Please note that all values here are machine-learned estimates of the indicated method's results, not actual calculations or measurements. Some random noise has been added.

Within surrogate HSE06 hybrid DFT, the complex binding energy (sum of the two neutral formation energies minus that of the neutral pair) for the Fe adatom in the first coordination shell of the As_S substitutional defect in MoS2 monolayer comes to 2.06 eV.
For the binding energy E$_{b}$ (neutral defects, > 0 is attractive) of the (Fe$_{i}$–Sc$_{i}$) defect complex in cubic scandium(III) oxide, surrogate HSE06 hybrid DFT yields about -0.10 eV.
We report the surrogate HSE06 hybrid DFT binding energy (positive if they attract) (between neutral defects) for an Au–Cl defect pair (Au_i–Cl_i) in alpha-alumina as 3.5 eV.
Modelling the $\mathrm{Ta_{i}}$-$\mathrm{As_{Se}}$ complex in 2H-tungsten diselenide (#194) with surrogate HSE06 hybrid DFT, one finds that the complex binding energy (positive means attraction) for neutral defects is 1.71 eV.
